ML estimates for possibly hypothetical materials (not calculations)

We ran ML-r²SCAN on AlTi3S6 in P4mm, #99 and found that its K/G is 1.79. We ran ML-r²SCAN+rVV10 on VSeS in F-43m, #216 and found that its K/G is 1.77. When Au4RhGa5 in P4/mmm, #123 is calculated with ML-r²SCAN, the K/G is 7.24. When Y3Zn16Cd3Cu2 in P21/m is calculated with ML-r²SCAN, the K/G is 2.19. We ran ML-r²SCAN on NiRhZn2 in P1, #1 and found that its K/G is 2.70. We ran ML-r²SCAN on AlP3O9 in P21/c, #14 and found that its K/G is 1.255. We ran ML-r²SCAN on Sc2CuGe2 in P4/mbm, #127 and found that its K/G is 1.64. When Mn2RhCu3 in Cmmm, #65 is calculated with ML-r²SCAN, the K/G is 2.40.